Estimated by a model fitted to DFT

tetragonal CoGa3(111) on tetragonal KInTe2(100) was studied in ML-r²SCAN+rVV10 (remark: this method failed a lab check: work of separation), where its separation work equals 0.7 J/m². Within ML-r²SCAN+rVV10, Pm-3m Ti3InN(100) on P6/mmm YGa2(10-11) is found to have a separation work of 2.4 J/m².